Machine-learning estimates, not calculations

Calculations on R-3m PtCoO2(0001) on I4/mcm Mo5Si3(110) with estimated r2SCAN+rVV10 yield an interfacial work of separation of 6.3 J m⁻². With estimated r2SCAN+rVV10, we obtain for Pm-3m HoHg(111) on F-43m CdSe(100) (remark: this method failed a lab check: work of separation) an interfacial work of separation of 2.3 J m⁻². Calculations on cubic HfRu (110)/tetragonal Zr2Si (101) with estimated r2SCAN+rVV10 yield an interfacial work of separation of 3.4 J m⁻². Calculations on tetragonal TiAlN2 (001) [rock salt (100)]/hexagonal SrAgP (10-12) with estimated r2SCAN+rVV10 (remark: this method failed a lab check: work of separation) yield an interfacial work of separation of 1.4 J m⁻². Calculations on cubic TiNiSn (110)/cubic GeTe (110) with estimated r2SCAN+rVV10 yield an interfacial work of separation of 2.2 J m⁻². With estimated r2SCAN+rVV10, we obtain for tetragonal Nb3Si2 (100)/orthorhombic Ca2SnO4 (010) (remark: this method failed a lab check: work of separation) an interfacial work of separation of 2.7 J m⁻². Calculations on cubic LaZn (110)/cubic NbN (100) with estimated r2SCAN+rVV10 yield an interfacial work of separation of 2.1 J m⁻². With estimated r2SCAN+rVV10, we obtain for hexagonal Ho (10-11)/hexagonal WC (10-11) an interfacial work of separation of 3.7 J m⁻². Calculations on hexagonal ThIr5 (11-21)/orthorhombic AlGaN2 (010) [wurtzite (10-10)] with estimated r2SCAN+rVV10 (remark: this method failed a lab check: work of separation) yield an interfacial work of separation of 3 J m⁻². With estimated r2SCAN+rVV10, we obtain for trigonal Ag2F (01-11)/cubic LiGa (110) an interfacial work of separation of 2.1 J m⁻². With estimated r2SCAN+rVV10, we obtain for Im-3m Na(100) on P63/mmc Co(10-10) an interfacial work of separation of 1.6 J m⁻². Calculations on cubic Fe3Al (111)/cubic BeTe (111)A with estimated r2SCAN+rVV10 (remark: this method failed a lab check: work of separation) yield an interfacial work of separation of 2.3 J m⁻². With estimated r2SCAN+rVV10, we obtain for hexagonal WC (10-10)/rhombohedral PtCoO2 (01-12) an interfacial work of separation of 3 J m⁻². Calculations on cubic ThTe (110)/cubic Dy2O3 (110) with estimated r2SCAN+rVV10 (remark: this method failed a lab check: work of separation) yield an interfacial work of separation of 1.9 J m⁻². Calculations on tetragonal ZnIn2Te4 (100)/tetragonal Ba2PbO4 (001) with estimated r2SCAN+rVV10 yield an interfacial work of separation of 0.4 J m⁻². Calculations on cubic HfMo2 (100)/tetragonal TaRu (111) with estimated r2SCAN+rVV10 yield an interfacial work of separation of 5.2 J m⁻². Calculations on Ama2 Sr2SnS4(010) on Pnma Sr3SiO(100) with estimated r2SCAN+rVV10 yield an interfacial work of separation of 1.5 J m⁻². Calculations on tetragonal Zr5Te4 (110)/cubic NdCd (100) with estimated r2SCAN+rVV10 yield an interfacial work of separation of 1.6 J m⁻². With estimated r2SCAN+rVV10, we obtain for tetragonal InGaSb2 (100) [zincblende (110)]/rhombohedral RbYS2 (10-14) an interfacial work of separation of 0.4 J m⁻². With estimated r2SCAN+rVV10, we obtain for cubic Pd (100)/cubic SrSe (100) (remark: this method failed a lab check: work of separation) an interfacial work of separation of 1.5 J m⁻². With estimated r2SCAN+rVV10, we obtain for cubic YNi2 (111)/monoclinic BiSe2 (100) (remark: this method failed a lab check: work of separation) an interfacial work of separation of 2.9 J m⁻². With estimated r2SCAN+rVV10, we obtain for cubic Co (111)/hexagonal Pd2Si (0001) an interfacial work of separation of 3.6 J m⁻². Calculations on rhombohedral Bi3Se4 (0001)/TiSi2 (010) [Fddd] with estimated r2SCAN+rVV10 yield an interfacial work of separation of 1.4 J m⁻². Calculations on cubic MgAu (110)/TiO2 (101) [P42/mnm] with estimated r2SCAN+rVV10 (remark: this method failed a lab check: work of separation) yield an interfacial work of separation of 1.6 J m⁻².